CsPrMnTe3 (cesium praseodymium manganese telluride) [Cmcm, no. 63] by ML-r2SCAN and r2SCAN+rVV10 → static dielectric constant 10.6
Li8Pd4C (lithium palladium carbide) [Fd-3m, no. 227] by ML-r²SCAN → bulk modulus 55 GPa